Within ML-r2SCAN, MgNi3Hf8 (Fmm2) is found to have a lowest Drude plasma frequency of 2.0 eV.
BaSr3Zn2 (C2/m) was studied in ML-r2SCAN, where its lowest Drude plasma frequency equals 1.8 eV.